A fitted model's guesses for known or invented materials (not first-principles results).

| compound | space group | method | remark | result |
|---|---|---|---|---|
| Zr6Ta2Be4InAg | P3m1, trigonal | ML-r2SCAN | - | ħω_p 2.5 eV |
| C5H4CuNS | R-3m | ML-r2SCAN+rVV10 | - | bulk modulus 19 GPa |
| Rh(111) on TaB(111) (CrB structure) | - | ML-r2SCAN+rVV10 | this method failed a lab check | work of interfacial separation per unit area 5.3 J/m2 |
| CaRhO2(TaO3) | Imm2, orthorhombic | ML-r2SCAN+rVV10 | - | predicted band-gap energy 0.8 eV |
| a-Ge19As30S51 | - | ML-r2SCAN+D3 | a learned potential made the glass | predicted band gap excluding tail states 1.9 eV |
| Bi8N3PS4 | R-3m, rhombohedral | ML-r2SCAN | - | bulk modulus 58 GPa |
| BaAlYO4 | P21/c, monoclinic | ML-r2SCAN | - | predicted band-gap energy 4.9 eV |
| Pd13Te3(100) [Fd-3m]/MoP(10-10) [P-6m2] | - | ML-r2SCAN+rVV10 | this method failed a lab check | interface separation energy 3.1 J/m2 |